Compound; Space group; Theory; Result
TiN(100)/HgPo(100) interface; -; ML-r2SCAN+rVV10; work function difference (TiN minus HgPo) -1.9 eV
Pd3Rh3Pt2; C2/m; ML-r2SCAN; magnetic moment per atom 0.47 μB per atom
TaInP₂S₈; I4/mmm; ML-r2SCAN+U; universal anisotropy factor A_U 2.6
Fe₂₉N₃₅; I4/m; ML-r2SCAN; magnetic moment per atom 0.00 μB per atom